Provenance: each value below was estimated by a machine-learned model emulating the named method, and none was calculated or measured. Some random noise has been added.

In the case of NiB on Si(001) with interstitial Pt at the interface (remark: an idealized interface), the bulk-to-interface segregation energy from estimated r2SCAN is -1.8 eV.
The estimated r2SCAN relaxed work of adhesion for Ir(001) on ReO3(110) (rhenium trioxide structure) with S at a dose of 5.9e14 cm^-2 between them (remark: not checked against measurements) is 0.0 J/m2.
What does estimated HSE06 give for the binding energy (drop in energy from two distant neutral defects to one neutral pair) of Mg on a host lattice site directly beside one Cl atom in an interstitial position in Ge? 1.66 eV.
According to estimated r2SCAN, the interface segregation energy (referenced to the dopant inside the semiconductor, negative if the best interface site attracts it) for an extra N atom between lattice sites at the interface of amorphous La2O3 on Si(001) (remark: an idealized interface; a learned potential made the glass) equals about -1.5 eV.
Here the complex binding energy (sum of the two neutral formation energies minus that of the neutral pair) for the nearest-neighbour pair of a vacant Ge site and the vanadium-on-Si substitution in SiGe (F-43m) is given by estimated HSE06 as 2.02 eV.
